## film of Mo on amorphous HfSiO4
ML-DFT (r2SCAN) results
remark: a learned potential made the glass
unrelaxed Wad: 1.7 J/m2

## tetragonal In3GaCuSbP2S2 [P-4m2, #115]
ML-HSE06+D3 results
predicted energy gap: 0.5 eV

## YbPtB [P-6m2]
ML-DFT (r2SCAN) results
unscreened plasma frequency: 3.8 eV

## interface of CaTi0.75Sn0.25O3 with KNbO3 grown on PbHf0.25Ti0.75O3(001)
an ML model of a dielectric-dependent hybrid with spin–orbit coupling results
remark: this method failed a lab check
barrier height for electrons going from the first layer to the second layer: -1.0 eV

## Nb3WSe8 (2L)
ML-r2SCAN+rVV10 results
remark: this method failed a lab check
work of separation W_sep: 0.37 J/m2

## NiTe2/monolayer InSe junction
ML-r2SCAN+rVV10 results
work per unit area to rigidly separate the interface: 0.3 J/m2

## Sb (0001) bonded to Ti-terminated CaTiO3 (010) (orthorhombic perovskite type)
ML-r2SCAN+rVV10 with HSE06 band edges results
electron Schottky barrier: 1.0 eV

## interface of β-Ga0.75Al1.25O3 with β-Al0.5In0.25Ga1.25O3 grown on β-Ga2O3(001)
an ML model of a dielectric-dependent hybrid with spin–orbit coupling results
remark: this method failed a lab check
barrier height for electrons going from the first layer to the second layer: -0.9 eV

## a-Ag60Sb40 (at.%)
ML-r2SCAN+rVV10 results
remark: a learned potential made the glass
energy of formation: 0.2 eV/atom

## Co2AlRh3S8 [P4332]
ML-HSE06, on the structure from r2SCAN+rVV10 results
optical dielectric constant ε∞ calculated with HSE06: 11

## a-Ge24Sb8Te54Se14 (at.%)
ML-r2SCAN with HSE06's shift results
remark: a learned potential made the glass; this method failed a lab check
predicted Tauc gap: 0.7 eV

## Ba3CrGa2F18 [R3m]
ML-DFT (r2SCAN) results
remark: without LO-TO splitting
ω_max(Γ): 671 cm^-1

## Fr2SnI2Br4 [I4/mmm]
ML-r2SCAN+rVV10 results
electron band mass: 0.3 m₀

## trigonal ordered CsNpSe0.5S1.5 [P3m1, #156], K_{Cs} center
ML-hybrid DFT (HSE06) results
remark: further charges may be stable
(0/1-) CTL above the VBM: 1.4 eV

## tetragonal AgMgGaTe3 [P-4, #81]
ML-DFT (r2SCAN) results
predicted energy gap: 1.3 eV

## a-Si7Sb75S18 (at.%)
ML-r2SCAN+rVV10 results
remark: a learned potential made the glass
E: 29 GPa